Machine-learning estimates, not calculations

pyrite-type PdAs2(110)/tetragonal InGaAs2(112) [zincblende (110)] junction | ML-r2SCAN+rVV10 (remark: this method failed a lab check: work of separation) | work per unit area to separate the interface into two free surfaces: 1.29 J/m^2
Ba(110)/Re-terminated ReB2(0001) | ML-r2SCAN+rVV10 (remark: this method has passed no lab check, and failed one on pairs that react) | reversible work per unit area to separate the interface into two free surfaces: 2.11 J/m^2
Pbam Ru5Si3(110) on R-3c AlF3(10-14) | ML-r2SCAN+rVV10 (remark: this method failed a lab check: work of separation) | work per unit area to separate the interface into two free surfaces: 0.64 J/m^2
hexagonal Ru(0001)/rhombohedral RbSmSe2(0001) junction | ML-r2SCAN+rVV10 (remark: this method failed a lab check: work of separation) | work per unit area to separate the interface into two free surfaces: 0.48 J/m^2
RuAl(110)/Sr-terminated SrVO3(001) | ML-r2SCAN+rVV10 (remark: this method has passed no lab check, and failed one on pairs that react) | reversible work per unit area to separate the interface into two free surfaces: 1.05 J/m^2
Pnnm PtO2(110) on Pa-3 MgSe2(110) | ML-r2SCAN+rVV10 | work per unit area to separate the interface into two free surfaces: 2.41 J/m^2
cubic BaMoO3(111)/hexagonal Tc(0001) junction | ML-r2SCAN+rVV10 | work per unit area to separate the interface into two free surfaces: 3.28 J/m^2
hexagonal Ti(10-10)/orthorhombic CaTi2O4(021) junction | ML-r2SCAN+rVV10 | work per unit area to separate the interface into two free surfaces: 3.78 J/m^2
P63/m Nb3S4(10-10) on I4/mcm Hf2Si(001) | ML-r2SCAN+rVV10 | work per unit area to separate the interface into two free surfaces: 2.7 J/m^2
trigonal AgScSe2(0001)/orthorhombic Ag3PS4(010) junction | ML-r2SCAN+rVV10 | work per unit area to separate the interface into two free surfaces: 0.84 J/m^2
monoclinic TiO(20-1)/cubic PbTe(100) junction | ML-r2SCAN+rVV10 (remark: this method failed a lab check: work of separation) | work per unit area to separate the interface into two free surfaces: 1.18 J/m^2
L12 NbIr3(110)/cubic HfRu(100) junction | ML-r2SCAN+rVV10 | work per unit area to separate the interface into two free surfaces: 5.72 J/m^2
hexagonal Ta3AlC2(0001)/cubic Ba2MgWO6(110) junction | ML-r2SCAN+rVV10 (remark: this method failed a lab check: work of separation) | work per unit area to separate the interface into two free surfaces: 1.87 J/m^2
P-3m1 Ta2C(01-11) on C2 Ni5Ge3(110) | ML-r2SCAN+rVV10 | work per unit area to separate the interface into two free surfaces: 3.57 J/m^2
orthorhombic Cu3Sn(100)/cubic ZnAl2O4(111) junction | ML-r2SCAN+rVV10 (remark: this method failed a lab check: work of separation) | work per unit area to separate the interface into two free surfaces: 2.14 J/m^2
MoSi2-type TaNi2(112)/hexagonal Ta2GaC(0001) junction | ML-r2SCAN+rVV10 | work per unit area to separate the interface into two free surfaces: 5.15 J/m^2
RuAl(110)/TiAl-terminated Ti3AlC(111) | ML-r2SCAN+rVV10 (remark: this method has passed no lab check, and failed one on pairs that react) | reversible work per unit area to separate the interface into two free surfaces: 4.83 J/m^2
tetragonal Hf2Si(001)/monoclinic TaON(11-1) junction | ML-r2SCAN+rVV10 (remark: this method failed a lab check: work of separation) | work per unit area to separate the interface into two free surfaces: 3.43 J/m^2
monoclinic NbSb2(20-1)/L12 VRh3(110) junction | ML-r2SCAN+rVV10 | work per unit area to separate the interface into two free surfaces: 3.32 J/m^2
Pm-3m FeCo(110) on P-3m1 La2O2Se(0001) | ML-r2SCAN+rVV10 (remark: this method failed a lab check: work of separation) | work per unit area to separate the interface into two free surfaces: 1.27 J/m^2
hexagonal PtSn(10-10)/tetragonal Ta2B(001) junction | ML-r2SCAN+rVV10 | work per unit area to separate the interface into two free surfaces: 3.07 J/m^2
Fm-3m Al(100) on I41/amd SrCu2O2(101) | ML-r2SCAN+rVV10 (remark: this method failed a lab check: work of separation) | work per unit area to separate the interface into two free surfaces: 1.37 J/m^2
Tl(0001)/BaO-terminated BaSnO3(001) | ML-r2SCAN+rVV10 (remark: this method failed a lab check: a work of adhesion's change between two substrates) | reversible work per unit area to separate the interface into two free surfaces: 0.59 J/m^2
tetragonal TiAl(001)/tetragonal SrNb4O6(001) junction | ML-r2SCAN+rVV10 | work per unit area to separate the interface into two free surfaces: 2.47 J/m^2
trigonal CaCd2Sb2(0001)/rhombohedral RbHoS2(10-14) junction | ML-r2SCAN+rVV10 | work per unit area to separate the interface into two free surfaces: 0.68 J/m^2
orthorhombic SrZrO3(101)/cubic Cu3TaSe4(100) junction | ML-r2SCAN+rVV10 | work per unit area to separate the interface into two free surfaces: 1.07 J/m^2
Fm-3m Cu(100) on I4/m Nb5Se4(110) | ML-r2SCAN+rVV10 | work per unit area to separate the interface into two free surfaces: 1.69 J/m^2
tetragonal CuAl2(101)/hexagonal ZnS(10-10) [4H polytype] junction | ML-r2SCAN+rVV10 (remark: this method failed a lab check: work of separation) | work per unit area to separate the interface into two free surfaces: 0.97 J/m^2
tetragonal Ba2OTe(001)/sillenite Bi12SiO20(100) junction | ML-r2SCAN+rVV10 | work per unit area to separate the interface into two free surfaces: 0.62 J/m^2
rhombohedral SrCN2(01-12)/orthorhombic Ge2ON2(110) junction | ML-r2SCAN+rVV10 | work per unit area to separate the interface into two free surfaces: 1.2 J/m^2
cubic BaMoO3(110)/trigonal Si3N4(10-10) junction | ML-r2SCAN+rVV10 (remark: this method failed a lab check: work of separation) | work per unit area to separate the interface into two free surfaces: 2.41 J/m^2
Fm-3m Co2FeSi(110) on Pm-3m RuAl(110) | ML-r2SCAN+rVV10 | work per unit area to separate the interface into two free surfaces: 4.54 J/m^2